Rough figures, taken from calculations and perturbed at random

- ZnSe in F-43m, mobile interstitial Mo with charge +1, zinc-blende, unpaired electrons: 1: approximate r2SCAN (remark: The search reached its limit of time before it had tried every likely hop, so a lower path is likelier than usual; If the spin changes on the way, to 3 unpaired electrons, the barrier in r2SCAN could be as low as 0.98 eV; If the spin changes on the way, to 5 unpaired electrons, the barrier in r2SCAN could be as low as 0.67 eV) rate-limiting migration barrier (in all three dimensions) 1.05 eV
- α-Al2O3, C on the Al site next to substitutional Si on the Al sublattice: approximate HSE06 (remark: C_Al–Si_Al(-3) has rearranged away from the named sites; the host may rearrange around C_Al–Si_Al(-3); C_Al–Si_Al(-4) can rearrange into a lower defect; C_Al–Si_Al(-4) has rearranged away from the named sites; the host may rearrange around C_Al–Si_Al(-4); C_Al–Si_Al(-4) may not be converged) energy of the -3/-4 transition above the valence band top 7.08 eV
- monoclinic ZrO2, substitutional silicon on the zirconium sublattice next to a Ti_Zr substitution: approximate HSE06 energy released by the reaction Si_Zr(0) + Ti_Zr(0) → Si_Zr–Ti_Zr(0) 0.43 eV
- wurtzite GaN in P63mc, Li_Ga substitutional defect immediately neighbouring the Fe_Ga substitutional defect: approximate HSE06 binding energy (positive if they attract) (Fe_Ga(0) + Li_Ga(-2) → Fe_Ga–Li_Ga(-2)) 0.29 eV
- Si-I, nearest-neighbor pair of an O_i interstitial and substitutional indium on the silicon sublattice: approximate HSE06 complex binding energy with E_F at the valence band's top 0.02 eV
- MoS2 in P63/mmc, interstitially diffusing As with charge +1, bulk 2H, unpaired electrons: 2: approximate r2SCAN (remark: r2SCAN's barrier changed by -0.21 eV from the smaller supercell to the larger, so it may not be converged in the cell's size; If the spin changes on the way, to 0 unpaired electrons, the barrier in r2SCAN could be as low as 0.26 eV; If the spin changes on the way, to 0 unpaired electrons, the barrier in HSE06 could be as low as 0.18 eV) activation energy for migration (within the (0 0 1) plane) 0.44 eV
- beta-Ga2O3, nearest-neighbour configuration of Mg occupying one Ga site and Ge occupying one Ga site: approximate HSE06 association energy for Ge_Ga(+1) + Mg_Ga(0) → Ge_Ga–Mg_Ga(+1) 0.49 eV
- monoclinic HfO2 in P21/c, Sc on Hf's site next to Si on Hf's site: approximate HSE06 transition level above valence band (-1/-2) 4.96 eV
- 2H-WSe2 in P63/mmc, complex of Ta on the W sublattice and the P-on-Se substitution at nearest-neighbour separation: approximate HSE06 CBM-referenced depth of ε(0/-1) 1.55 eV
- wurtzite ZnO, Cu at a Zn site next to Na at a Zn site: approximate HSE06 (remark: a level of Na_Zn may be missing) binding energy for E_F pinned at the valence band's top 0.75 eV
- C in Fd-3m, sulfur in place of one carbon atom paired with an extra, interstitial hydrogen atom: approximate HSE06 energy of the +1/0 transition above the valence band top 3.6 eV
- HfSiO4, -2 state of S in interstitial configuration, zircon-type: approximate r2SCAN (remark: In r2SCAN a form with the displaced host atom further from the guest, or the host further rearranged, lies up to 0.7 eV below the lowest compact form) rate-limiting migration barrier (along [0 0 1]) 0.83 eV
- α-quartz SiO2, nearest-neighbor pair of a Si vacancy and an O vacancy: approximate HSE06 (remark: v_O–v_Si(-2) may not be converged; v_O–v_Si(-4) may not be converged) ε(-2/-4) measured down from the conduction band edge 0.09 eV
- cubic InP in F-43m, S occupying one P site and N on the P sublattice on neighbouring sites: approximate HSE06 binding energy, neutral complex from neutral partners 0 eV
- cubic Y2O3 in Ia-3, Si on Y's site next to interstitial O: approximate HSE06 (remark: the host may rearrange around Si_Y–O_i(+3)) fixed-charge binding energy for Si_Y(+2) + O_i(+1) → Si_Y–O_i(+3) 0.62 eV
- Si2N2O in Cmc21, mobile interstitial P in charge state -1, orthorhombic: approximate r2SCAN energy barrier for diffusion (excluding formation) (along [0 0 1]) 1.39 eV